Neural-network predictions for real and hypothetical materials (not first-principles results).

Crystal, Space group, Method, "n (E ∥ c, λ = 589 nm)"
Dy₃AlVS₇, P6₃, ML-r2SCAN shifted to the HSE06 gap, 2.71
Al2CS, R-3m, ML-r2SCAN shifted to the HSE06 gap, 2.40